These calculated values have been blurred a little, so none is exact

Mg on Zn's site next to Mg on Zn's site in wurtzite ZnO (P63mc) was studied in approximate HSE06, where its neutral binding energy equals -0.34 eV.

Within approximate r2SCAN, La in interstitial configuration carrying total charge +3 in AlN (P63mc) (wurtzite) (remark: In r2SCAN a form with the displaced host atom further from the guest, or the host further rearranged, lies up to 1.0 eV below the lowest compact form) is found to have an energy barrier for diffusion (excluding formation) (within the (0 0 1) plane) of 1.71 eV.

Vacancy-assisted P on As sites (with V_As) with charge -1 in zinc-blende BAs (unpaired electrons: 2) was studied in approximate r2SCAN (remark: In r2SCAN the search met a form with two or more host atoms on other elements' sites, 4.1 eV under the path's top), where its energy barrier for diffusion (excluding formation) (in all three dimensions) equals 6.36 eV.

A V_Ga vacancy beside a Mn_Ga substitution in wurtzite GaN (P63mc) was studied in approximate HSE06, where its pair binding energy at total charge 0 equals 0.75 eV.

The interstitial Ru atom, q = +2 in hexagonal La2O3 was studied in approximate HSE06 (remark: If the spin changes on the way, to 2 unpaired electrons, the barrier in r2SCAN could be as low as 2.71 eV; If the spin changes on the way, to 2 unpaired electrons, the barrier in HSE06 could be as low as 2.69 eV), where its migration energy (within the (0 0 1) plane) equals 2.93 eV.

F migration by the interstitial mechanism in TiO2 (I41/amd) (anatase, charge +1) was studied in approximate HSE06 (remark: At the highest saddle the closed shell isn't the lowest electronic state), where its kinetic barrier to long-range diffusion (within the (0 0 1) plane) equals 2.82 eV.

Within approximate HSE06, the Al_Si-H_i complex in silicon is found to have a fixed-charge binding energy for Al_Si(-1) + H_i(+1) → Al_Si–H_i(0) of 0.84 eV.

Mobile interstitial Ge, q = +2 in InGaZnO4 (ordered crystalline) was studied in approximate HSE06, where its long-range migration barrier (along [0 1 0]) equals 1.22 eV.

Sulfur on the arsenic site paired with a vacant gallium site in zinc-blende GaAs (F-43m) was studied in approximate HSE06, where its ε(0/-1) measured down from the conduction band edge equals 1.49 eV.

Within approximate HSE06, Cu in interstitial configuration in charge state +1 in BN (hexagonal) (remark: The lowest form's or the saddle's largest moves, in the smaller cell and then in HSE06, add up to over 0.8 Å, so HSE06's value is less sure) is found to have a kinetic barrier to long-range diffusion (within the (0 0 1) plane) of 0.38 eV.

Within approximate HSE06, diffusing Ti interstitials in the +2 charge state in Si3N4 (P63/m) (β-phase, unpaired electrons: 2) is found to have a rate-limiting migration barrier (along [0 0 1]) of 0.78 eV.

Y replacing a Hf atom next to the O vacancy in monoclinic HfO2 was studied in approximate HSE06, where its binding energy (positive if they attract) (Y_Hf(-1) + v_O(0) → Y_Hf–v_O(-1)) equals 0.13 eV.

N occupying one O site in the first coordination shell of Ga at a site normally held by Si in low quartz (SiO2) was studied in approximate HSE06, where its binding energy (positive if they attract) (Ga_Si(0) + N_O(0) → Ga_Si–N_O(0)) equals 1.65 eV.

Within approximate HSE06, Y on the Ge sublattice directly beside Al substituting for Ge in alpha-quartz GeO2 (P3121) (remark: Al_Ge–Y_Ge can rearrange into a lower defect; the host may rearrange around Al_Ge–Y_Ge(+2)) is found to have a transition level above valence band (+2/0) of 0.18 eV.

N(i) with charge 0 in bulk 2H-MoS2 (unpaired electrons: 1) was studied in approximate r2SCAN, where its long-range migration barrier (within the (0 0 1) plane) equals 2.51 eV.

A complex of Te in place of one Sb atom and an extra, interstitial H atom in zinc-blende GaSb (F-43m) was studied in approximate HSE06 (remark: the host may rearrange around Te_Sb–H_i(0); the host may rearrange around H_i(-1)), where its binding energy for Te_Sb(+1) + H_i(-1) → Te_Sb–H_i(0) equals 0.8 eV.

C on As's site next to Si on Al's site in zinc-blende AlAs was studied in approximate HSE06, where its binding energy of the neutral pair equals 2.23 eV.

Ti migration by the interstitial mechanism in WS2 (P63/mmc) (bulk 2H, charge +2, unpaired electrons: 2) was studied in approximate r2SCAN (remark: r2SCAN's barrier changed by -0.15 eV from the smaller supercell to the larger, so it may not be converged in the cell's size), where its migration enthalpy (within the (0 0 1) plane) equals 1.21 eV.

The B_Ge-V_Ge complex in SiGe, ordered as zinc blende (the real alloy is random) was studied in approximate HSE06 (remark: B_Ge–v_Ge(0) can rearrange into a lower defect; v_Ge(0) can rearrange into a lower defect), where its defect-pair binding energy for B_Ge(-1) + v_Ge(0) + h⁺ → B_Ge–v_Ge(0) equals 0.36 eV.

The first-neighbour pair formed by the O vacancy and N occupying one O site in hafnon, HfSiO4 was studied in approximate HSE06 (remark: the host may rearrange around N_O–v_O(+6); N_O–v_O(+6) may not be converged), where its stabilization energy of the pair in N_O(+4) + v_O(+2) → N_O–v_O(+6) equals -1.45 eV.

Interstitially diffusing Mo in charge state +2 in Al2O3 (C2/m) (θ-phase, unpaired electrons: 2) was studied in approximate r2SCAN, where its migration barrier (along [0 1 0]) equals 1.03 eV.

S on O's site next to interstitial H in β-Ga2O3 (C2/m) was studied in approximate HSE06 (remark: at or just beyond a band edge in HSE06), where its +1/-1 level, VBM-referenced equals 4.6 eV.

The Cd monovacancy and the Cd vacancy on neighbouring sites in zinc-blende CdTe (F-43m) was studied in approximate HSE06 (remark: v_Cd–v_Cd can rearrange into a lower defect), where its binding energy of the complex formed via v_Cd(-2) + v_Cd(0) → v_Cd–v_Cd(-2) equals 0.77 eV.

Interstitially diffusing Ge in the +4 charge state in tetragonal SrTiO3 was studied in approximate HSE06, where its hopping barrier for long-range diffusion (in all three dimensions) equals 0.87 eV.

Within approximate r2SCAN, Ru_int in charge state +2 in SiC (P63mc) (4H) is found to have a long-range migration barrier (within the (0 0 1) plane) of 3.37 eV.

Within approximate HSE06, the V_N-V_Si pair in orthorhombic Si2N2O (remark: v_N–v_Si can rearrange into a lower defect) is found to have a transition level above valence band (+2/+1) of 0.26 eV.

A nearest-neighbor pair of a La_Hf substitution and Al substituting for Zr in Hf0.5Zr0.5O2 in hafnia's polar orthorhombic form, with Hf and Zr in alternate (001) planes was studied in approximate HSE06 (remark: the host may rearrange around Al_Zr–La_Hf(+2); the host may rearrange around Al_Zr(+1); the host may rearrange around La_Hf(+2)), where its binding energy at E_F = the host's own trapped hole's level equals 1.35 eV.

Within approximate HSE06, the first-neighbour pair formed by Si on the Sc sublattice and Mg substituting for Sc in cubic Sc2O3 (Ia-3) (remark: the host may rearrange around Mg_Sc(+1)) is found to have an energy released by the reaction Mg_Sc(+1) + Si_Sc(+1) → Mg_Sc–Si_Sc(+2) of 0.42 eV.

A vacant O site beside Al at an Y site in bixbyite Y2O3 was studied in approximate HSE06, where its binding energy of the complex formed via Al_Y(-1) + v_O(0) → Al_Y–v_O(-1) equals 0.34 eV.

Co(Ni) diffusing via V(Ni) in orthorhombic NiSi was studied in approximate r2SCAN, where its migration barrier (along [0 1 0]) equals 2.44 eV.

The Cl_Te-Cl_Te pair in ZnTe (F-43m) was studied in approximate HSE06 (remark: the host may rearrange around Cl_Te–Cl_Te(0); the host may rearrange around Cl_Te–Cl_Te(-2)), where its ε(0/-2) − E_V equals 1.85 eV.

Ta atom at an interstitial site with charge 0 in WSe2 (P63/mmc) (bulk 2H, unpaired electrons: 5) was studied in approximate r2SCAN (remark: If the spin changes on the way, to 1 unpaired electrons, the barrier in r2SCAN could be as low as 1.43 eV; If the spin changes on the way, to 3 unpaired electrons, the barrier in r2SCAN in the smaller cell could be as low as 1.36 eV), where its migration barrier (within the (0 0 1) plane) equals 2.39 eV.